Surrogate-model predictions

With estimated r2SCAN+rVV10, we obtain for a ScGe(111) (Cmcm)/C(0001) (P6_3/mmc) junction a separation work of 0.3 J/m2.

With estimated r2SCAN+rVV10, we obtain for a LaGa2(0001) (P6/mmm)/NiGe(001) (Pnma) junction a separation work of 2.5 J/m2.

Calculations on a Pd20Te7(01-12) (R-3)/Ge(100) (Fd-3m) junction with estimated r2SCAN+rVV10 (remark: this method failed a lab check: work of separation) yield a separation work of 2 J/m2.

With estimated r2SCAN+rVV10, we obtain for a W(100) (Im-3m)/Rh2P(100) (Fm-3m) junction a separation work of 5.7 J/m2.

With estimated r2SCAN+rVV10, we obtain for a NiSi(011) (Pnma)/Cu3Ge(001) (Pmmn) junction a separation work of 2.5 J/m2.

Calculations on a HfO2(110) (Pca2_1)/InNbO4(110) (P2/c) junction with estimated r2SCAN+rVV10 yield a separation work of 3.1 J/m2.

Calculations on a HfIr3(111) (Pm-3m)/Cu2SnTe3(121) (Imm2) junction with estimated r2SCAN+rVV10 yield a separation work of 2.7 J/m2.

Calculations on an AuSn(0001) (P6_3/mmc)/YTaO4(010) (P2/c) junction with estimated r2SCAN+rVV10 (remark: this method failed a lab check: work of separation) yield a separation work of 0.4 J/m2.